| compound | symmetry | case | method | diffusion barrier [eV] |
|---|---|---|---|---|
| ThCu2In | Fm-3m | Cu hopping between interstitial positions, path: the easiest | ML-r2SCAN on a learned potential's paths | 0.1 |